To the reader: each result here is what a machine-learned model estimates the named functional would give, not a calculation or measurement. Some random noise has been added.

In ML-predicted r2SCAN+rVV10, the work of separation (relaxed separated slabs minus the joined interface, per unit area, with the impurity on its preferred side) associated with a layer of V(110) on a substrate of LaInO3(100) (orthorhombic perovskite structure) with 4.3e14 atoms/cm² of O sandwiched between them (remark: this method failed a lab check: a work of adhesion's change between two substrates) is 2.8 J/m2.
With ML-predicted r2SCAN, the best-site segregation energy (interface minus semiconductor interior) for one C atom in an interstitial position at the interface of amorphous Al2O3 on Si3Ge(001) (remark: an idealized interface; a learned potential made the glass) is -3.6 eV.
With the ML-predicted HSE06 functional, the trapping energy (energy released when the neutral cluster binds one more neutral interstitial) for the complex formed when one Cl atom in an interstitial position joins a dopant-vacancy complex of composition SiV in Ge works out to 3.3 eV.
For reference, the ML-predicted r2SCAN solute segregation energy (energy with the dopant at its preferred interface site less that with it in the semiconductor) for substitutional Al on the Si site at the junction of ZrGa (relaxed from COD 1522708) and Si(110) (remark: an idealized interface) is -1.6 eV.
Using ML-predicted HSE06, we find that the defect binding energy (pair and separate parts all uncharged, positive means bound) for substitutional Sn on the Si site with an extra C atom between lattice sites as its nearest neighbour in silicon is about 0.2 eV.
With exchange and correlation described by ML-predicted r2SCAN, the solute segregation energy (energy with the dopant at its preferred interface site less that with it in the semiconductor) for the S-on-Si substitution located at the SiGe(110)/NiGe (MnP type) boundary (remark: an idealized interface) is -2.2 eV.
As for the Nb(110)/Ta2C(0001) (anti-CdI2 structure) stack with O at 0.91 monolayer coverage between the layers (remark: not checked against measurements), the work of separation after relaxation with ML-predicted r2SCAN comes out at 2.0 J/m².
The short answer is that the ML-predicted HSE06 defect-pair binding energy (all species neutral, positive for attraction) for SiGe, ordered as zinc blende (the real alloy is random) containing a single Ta interstitial and C substituting for Si as nearest neighbours is 0.63 eV.
For the pair dissociation energy (energy needed to split the neutral pair into isolated neutral defects) of the first-neighbour pair formed by a single F interstitial and Au at a site normally held by Al in Al2O3 (R-3c), ML-predicted HSE06 yields 1.5 eV.
Result for substitutional Mn on the Zr site and an extra Ta atom between lattice sites on neighbouring sites in ZrSiO4 (I41/amd), ML-predicted HSE06 level, neutral binding energy (referenced to the two isolated neutral defects, positive if pairing is favoured): 9.2 eV.
ML-predicted HSE06 puts the binding energy (separated minus paired, all defects neutral) for the nearest-neighbour pair of Be occupying one Si site and the Ru_Si substitutional defect in Si at about 0.9 eV.
